At the ML-r2SCAN level, NbAl$_{3}$MoPt$_{4}$Au$_{3}$ (R3) shows an intensity reflection coefficient at 450 nm of 53.5 %.
At the ML-r²SCAN+rVV10 level, Ir(111) on Ti2N(110) (anti-rutile structure) shows an interface distance d$_{int}$ of 1.76 angstrom.
At the ML-r2SCAN level, Sr2Ga (Pnma) shows a −ε′/ε″ (633 nm) of 0.19.
At the ML-r²SCAN+rVV10 shifted to the HSE06 gap level, C$_{4}$H$_{14}$Cl$_{2}$N$_{2}$Ti (P2$_{1}$/c) shows a reciprocal dispersive power of 26.8.
According to ML-r2SCAN, CaRh$_{2}$O$_{4}$ (Fd$\bar{3}$m) has a vibrational free energy F$_{vib}$ at T = 1000 K of -193 meV atom⁻¹.
According to ML-r2SCAN, LaPdIrSn (R3m) has a DOS at E$_{F}$ of 0.570 per eV per atom.
According to ML-r2SCAN, Sr$_{2}$Zr$_{3}$MnZn$_{27}$Sn$_{2}$ (Immm) has an interband part of Im ε(ω) at a photon energy of 0.75 eV of 59.
According to ML-r²SCAN+U, NiRuVS6 (P-31c) has an atomic volume of 16.1 Å³ per atom.
At the ML-r²SCAN+U level, Ba$_{8}$In$_{8}$O$_{21}$ (Pm) shows a density of 6.57 g/cm^3.
At the ML-r²SCAN+rVV10 level, a chalcopyrite magnesium germanium phosphide (110)/rhombohedral magnesium cyanamide (01$\bar{1}$2) junction shows an interface dipole potential step ΔV of 1.31 eV.
At the ML-r²SCAN+SOC level, SrIn$_{4}$Se$_{7}$ (Pmn2$_{1}$) shows a spin-orbit-induced spin splitting in the valence band of 0.32 meV.
At the ML-r2SCAN level, Sc3LaO2 (P2) shows a v$_{m}$ of 3.48 km s⁻¹.